Machine-learning estimates, not calculations

ML-predicted r2SCAN+rVV10 run on K2PtS2(001) [Immm]/CaIn2P2(0001) [P6_3/mmc] interface finished: separation work = 0.46 J m-2
ML-predicted r2SCAN+rVV10 run on TiTe2(0001) [P-3m1]/BaSnF6(11-20) [R-3] interface (remark: this method failed a lab check: work of separation) finished: separation work = 0.25 J m-2
ML-predicted r2SCAN+rVV10 run on Pm-3m ScPt(111) on P-421m BaS3(100) (remark: this method failed a lab check: work of separation) finished: separation work = 2.84 J m-2
ML-predicted r2SCAN+rVV10 run on Sr(001)/B-ended NbB2(0001) (remark: this method has passed no lab check, and failed one on pairs that react) finished: ideal work of separation (W_sep) = 2.59 J m-2
ML-predicted r2SCAN+rVV10 run on Nb3S4(10-10) [P6_3/m]/ErMg(110) [Pm-3m] interface finished: separation work = 2.26 J m-2
ML-predicted r2SCAN+rVV10 run on Tl(0001)/TaSi2(0001) (remark: this method has passed no lab check, and failed one on pairs that react) finished: ideal work of separation (W_sep) = 1.53 J m-2
ML-predicted r2SCAN+rVV10 run on ZrPtGe(001) [Pnma]/TaB(010) [Cmcm] interface finished: separation work = 4.48 J m-2
ML-predicted r2SCAN+rVV10 run on BeS(100) [F-43m]/ZnAl2S4(100) [Fd-3m] interface finished: separation work = 2.19 J m-2
ML-predicted r2SCAN+rVV10 run on In(110) [I4/mmm]/Mo3Si(110) [Pm-3n] interface finished: separation work = 3.21 J m-2
ML-predicted r2SCAN+rVV10 run on TiH2(101) [I4/mmm]/Ta2O5(100) [C2/c] interface (remark: this method failed a lab check: work of separation) finished: separation work = 1.61 J m-2
ML-predicted r2SCAN+rVV10 run on FeNi(001) [P4/mmm]/CuInTe2(001) [I-42d] interface (remark: this method failed a lab check: work of separation) finished: separation work = 1.7 J m-2
ML-predicted r2SCAN+rVV10 run on RbNdO2(10-14) [R-3m]/AgCl(110) [Fm-3m] interface finished: separation work = 0.94 J m-2
ML-predicted r2SCAN+rVV10 run on Li(111) [Im-3m]/Sr(10-11) [P6_3/mmc] interface finished: separation work = 0.83 J m-2
ML-predicted r2SCAN+rVV10 run on Pm-3m NbO(100) on Fm-3m Au(111) finished: separation work = 3.11 J m-2
ML-predicted r2SCAN+rVV10 run on Pm-3m PrB6(111) on Fm-3m HoTe(100) finished: separation work = 1.15 J m-2
ML-predicted r2SCAN+rVV10 run on ScNbO4(010) [P2/c]/In2O3(110) [Ia-3] interface finished: separation work = 1.3 J m-2
ML-predicted r2SCAN+rVV10 run on TaRu(101) [P4/mmm]/YAg(111) [Pm-3m] interface finished: separation work = 3.03 J m-2
ML-predicted r2SCAN+rVV10 run on Pd7Se2(100) [P2_1/c]/Cu3Au(110) [Pm-3m] interface finished: separation work = 2.74 J m-2
ML-predicted r2SCAN+rVV10 run on TaRuSb(110) [F-43m]/PtO2(010) [Pnnm] interface finished: separation work = 4.3 J m-2
ML-predicted r2SCAN+rVV10 run on In(110) [I4/mmm]/Ru7B3(10-10) [P6_3mc] interface finished: separation work = 2.85 J m-2
ML-predicted r2SCAN+rVV10 run on Pm-3m CoGa(110) on Pnma CaTiO3(001) (remark: this method failed a lab check: work of separation) finished: separation work = 0.91 J m-2
ML-predicted r2SCAN+rVV10 run on TaC(100) [Fm-3m]/BiF3(010) [Pnma] interface (remark: this method failed a lab check: work of separation) finished: separation work = 0.9 J m-2
ML-predicted r2SCAN+rVV10 run on Pd(111)/rutile-structured GeO2(100) (remark: this method failed a lab check: a work of adhesion's change between two substrates) finished: ideal work of separation (W_sep) = 0.73 J m-2
ML-predicted r2SCAN+rVV10 run on LaRu2(111) [Fd-3m]/BaO2(001) [I4/mmm] interface (remark: this method failed a lab check: work of separation) finished: separation work = 3.34 J m-2